# Surrogate-model predictions for real and hypothetical materials (not calculations)

Within ML-HSE06 with spin-orbit coupling where it matters, averaged at 300 K, over all directions, In12Al3BiP16 (R3m) (carriers: holes) is found to have a direction-averaged hole mass from HSE06 of 0.6 m_e.
The niobium–rhodium anti-site defect pair in NbRhB (Pmma, No. 51) (charge: 0) was studied in ML-r2SCAN, where its E_f (close antisite pair) equals 1.7 eV.
a film of WNi on a-Al2O3 was studied in ML-r2SCAN (remark: a learned potential made the glass), where its W_sep (unrelaxed) equals 1.8 J/m^2.
A neutral O vacancy in La3BO6 (Cmc21) (O-rich) was studied in ML-r2SCAN, where its energy of formation equals 6.4 eV.
Within ML-r2SCAN, Sr2Ru2Mn3B4 (Pmmn, No. 59) is found to have an estimated energy band gap of 0.0 eV.
a film of crystalline ScZrN2 on a-ZrO2 was studied in ML-r2SCAN (remark: a learned potential made the glass), where its W_sep (unrelaxed) equals 2.4 J/m^2.
Within ML-r2SCAN+rVV10, V(110) on a SrVO3(110) substrate (remark: this method failed a lab check) is found to have an interfacial cleavage energy of 3.3 J/m^2.
Within ML-r2SCAN, SrYAlTiO6 (Pc) is found to have a r2SCAN high-frequency relative permittivity of 4.6.
Within ML-r2SCAN+rVV10, the (001) surface plane of C5I4 (P21/m, No. 11) is found to have a valence band maximum below the vacuum level of 5.3 eV.
the In(001)–ZrNCl monolayer interface was studied in ML-r2SCAN+rVV10 with HSE06 band edges (remark: this method failed a lab check), where its electron barrier height equals 0.2 eV.
CsAuI4O12 (P-1, No. 2) was studied in ML-r2SCAN (remark: without LO-TO splitting), where its highest optical phonon frequency at Γ equals 845 cm⁻¹.
Li2CuPSe4 (I-4) was studied in ML-HSE06, where its high-frequency dielectric constant ε∞ equals 5.7.
Within ML-r2SCAN, olivine-type Ca2SiS4 is found to have an εs of 8.
Within ML-r2SCAN, ThVO4Br (C2/m, No. 12) is found to have a me* of 3 m_e.
Within ML-HSE06, Br_O in ZnIn2O4 (Fd-3m, No. 227) (remark: further charges may be stable) is found to have an acceptor ionization energy (−1/0) of 3.4 eV.
Within ML-r2SCAN with HSE06's shift, melt-quenched amorphous S59Se41 (remark: a learned potential made the glass; this method failed a lab check) is found to have an estimated Tauc bandgap Eg of 2.0 eV.
Co(0001) on a zinc blende-type BN(110) substrate was studied in ML-r2SCAN+rVV10 (remark: this method failed a lab check), where its interfacial cleavage energy equals 2.0 J/m^2.
Lu8Sc3Nb8O25 (Cm) was studied in ML-r2SCAN, where its compression modulus equals 172 GPa.
Within ML-HSE06, MnNiAl (P63/mmc, No. 194) is found to have an estimated energy band gap of 0.0 eV.
RbZrTiRh5 (Pm) was studied in ML-r2SCAN, quasi-harmonic to first order, where its mean linear thermal expansion coefficient at 300 K from r2SCAN equals 12 ×10⁻⁶ K⁻¹.
Within ML-r2SCAN, a neutral Sr vacancy in SrAg2GeS4 (I-42m) (Sr-rich) is found to have an energy of formation of 5.0 eV.
Within ML-r2SCAN, melt-quenched amorphous Sc0.58Al0.39Lu0.03O1.5 (remark: a learned potential made the glass) is found to have a DC dielectric constant of 15.
Within ML-HSE06, Mg_Lu in LaLuO3 (Pnma, No. 62) (remark: further charges may be stable) is found to have an acceptor ionization energy (−1/0) of 0.5 eV.
Within ML-HSE06 + spin-orbit coupling, the junction between AlAs0.5Sb0.5 and Al0.75Ga0.25P0.3125Sb0.6875 on InAs(001) (remark: this method failed a lab check) is found to have a band offset CBM(second layer) − CBM(first layer) of 0.0 eV.
K2Rb5Bi2As2Pb2Au (P21/m, No. 11) was studied in ML-r2SCAN+rVV10, where its effective mass (holes) equals 1.1 m_e.
the junction between Ba0.5Sr0.5HfO3 and BiAl0.25Sc0.75O3 on LSAT(001) was studied in an ML model of a dielectric-dependent hybrid + spin-orbit coupling (remark: this method failed a lab check), where its band offset CBM(second layer) − CBM(first layer) equals -1.1 eV.
Within ML-r2SCAN, NiPtO2 (Pmna, No. 53) is found to have an E_form of -0.8 eV atom⁻¹.
Ni_Al in YAl7N8 (Cm, No. 8) was studied in an ML model of the study of a defect (r2SCAN, against HSE06's band edges) (remark: further charges may be stable), where its E_form (mid-gap Fermi level, growth conditions favoring the defect) equals 2.6 eV.
hexagonal ThNi2(10-10)/cubic Rb2S(110) was studied in ML-r2SCAN+rVV10 (remark: this method failed a lab check), where its work of separation (WoS) equals 1.4 J/m^2.
Interstitial Pr in Pr2O2S (P63/mmc) (in the growth that favours it most) was studied in ML-r2SCAN with HSE06 band edges (remark: further charges may be stable), where its formation energy (EF = Eg/2) equals 2.9 eV.
melt-quenched amorphous Se69As28In3 was studied in ML-r2SCAN with HSE06's shift (remark: a learned potential made the glass; this method failed a lab check), where its estimated Tauc bandgap Eg equals 1.5 eV.
Within ML-r2SCAN, Hg3Cd4Se6I2 (P3m1) is found to have an E_form of -0.5 eV atom⁻¹.